Surrogate-model predictions

surrogate HSE06 hybrid DFT gives a pair made of a Mo-on-Hf substitution and a Ta-on-Hf substitution in monoclinic hafnia (remark: shallow levels aren't counted) an acceptor ionization energy (0/-) of 4.65 eV.